Crystal, Symmetry, Method, Remark, Result
Au3Y2La3(010) surface, Cmcm, ML-DFT-r2SCAN, -, work function Φ 2.80 eV
amorphous Sb12In13Se71Te4, -, ML-r2SCAN with HSE06's shift, a learned potential made the glass; this method failed a lab check, predicted Tauc optical gap 1.13 eV
Hf3Ta6TiMo8Pb2, Cmmm, ML-DFT-r2SCAN, -, bulk modulus B 157 GPa
Pt4BaSb12, Im-3, ML-DFT-r2SCAN, -, average linear thermal expansion coefficient at 300 K 10.9 ppm/K